* HfF4 (space group P2/c): ML-HSE06 hybrid DFT electronic dipole polarizability 4.70 Å³ per formula unit
* RuSiAs3O11 (space group P-1): ML-HSE06 hybrid DFT electronic dipole polarizability 20.9 Å³ per formula unit
* Cu6Sr4O12Te (space group I-43m): ML-HSE06 hybrid DFT electronic dipole polarizability 44.2 Å³ per formula unit
* RbHf2N3 (space group I4/mmm): ML-HSE06 hybrid DFT electronic dipole polarizability 13.5 Å³ per formula unit
* AlScY2O6 (space group P42): ML-r2SCAN meta-GGA electronic dipole polarizability 13.9 Å³ per formula unit
* HfNBr (space group Pmmn): ML-r2SCAN and r2SCAN+rVV10 electronic dipole polarizability 8.4 Å³ per formula unit
* CdSiO3 (space group Pnma): ML-HSE06 hybrid DFT electronic dipole polarizability 5.46 Å³ per formula unit
* CoK2Cl4 (space group Pnma): ML-HSE06 hybrid DFT electronic dipole polarizability 15.7 Å³ per formula unit
* double perovskite UCaSr2O6: ML-HSE06 hybrid DFT electronic dipole polarizability 17.0 Å³ per formula unit
* TiRbIO6 (space group P312): ML-r2SCAN meta-GGA electronic dipole polarizability 14.9 Å³ per formula unit
* H4SeO5 (space group Pm): ML-HSE06 hybrid DFT electronic dipole polarizability 8.2 Å³ per formula unit
* Zn3TeSe2 (space group Cc): ML-r2SCAN meta-GGA electronic dipole polarizability 23.1 Å³ per formula unit
* Ti4Sr3BaO12 (space group P4/mmm): ML-HSE06 hybrid DFT electronic dipole polarizability 33.5 Å³ per formula unit
* Cu2Cs3Cl9 (space group P63/mmc): ML-HSE06 hybrid DFT electronic dipole polarizability 47.9 Å³ per formula unit
* InPb(SeO3)F (space group Fm-3m): ML-HSE06 hybrid DFT electronic dipole polarizability 13.7 Å³ per formula unit
* RaGa4O7 (space group Pmn21): ML-r2SCAN meta-GGA electronic dipole polarizability 18.9 Å³ per formula unit
* SnBiF7 (space group P21/c): ML-r2SCAN meta-GGA electronic dipole polarizability 11.5 Å³ per formula unit
* CaTiO3 (space group I41/a): ML-HSE06 hybrid DFT electronic dipole polarizability 7.3 Å³ per formula unit
* MoCa2BaN4 (space group Pbca): ML-HSE06 hybrid DFT electronic dipole polarizability 19.1 Å³ per formula unit
* Sc5La3O12 (space group I-43m): ML-r2SCAN meta-GGA electronic dipole polarizability 36.0 Å³ per formula unit
* TiO2Br2 (space group P-1): ML-r2SCAN and r2SCAN+rVV10 electronic dipole polarizability 12.4 Å³ per formula unit
* V2CaSr2O8 (space group R-3m): ML-HSE06 hybrid DFT electronic dipole polarizability 19.1 Å³ per formula unit
* Ca15Ba5As16 (space group Cmce): ML-r2SCAN and r2SCAN+rVV10 electronic dipole polarizability 85 Å³ per formula unit
* CaNb2O11P2 (space group C2/c): ML-r2SCAN meta-GGA electronic dipole polarizability 24.4 Å³ per formula unit
* In4GeO8 (space group C2/m): ML-r2SCAN meta-GGA electronic dipole polarizability 20.3 Å³ per formula unit
* AgCa4Li3P4 (space group I-4): ML-HSE06 hybrid DFT electronic dipole polarizability 39.1 Å³ per formula unit
* Nb13NaO33 (space group C2/m): ML-HSE06 hybrid DFT electronic dipole polarizability 68 Å³ per formula unit
* PbBa2O4 (space group P1): ML-r2SCAN+U and HSE06 electronic dipole polarizability 16.4 Å³ per formula unit
* FeNa3F8 (space group P1): ML-PBEsol+U electronic dipole polarizability 11.9 Å³ per formula unit
* Nd2PdO5 (space group P21/c): ML-r2SCAN meta-GGA electronic dipole polarizability 16.3 Å³ per formula unit
* Ag2SrGeO2S2 (space group C2): ML-HSE06 hybrid DFT electronic dipole polarizability 20.4 Å³ per formula unit
* NaTaW3O12 (space group C2/c): ML-HSE06 hybrid DFT electronic dipole polarizability 28.6 Å³ per formula unit